Estimated by a model fitted to DFT

When the Co_i defect and Lu on the Hf sublattice side by side in ferroelectric orthorhombic HfO2 is calculated with surrogate HSE06, the fixed-charge binding energy for Lu_Hf(-1) + Co_i(+2) → Lu_Hf–Co_i(+1) is 0.54 eV.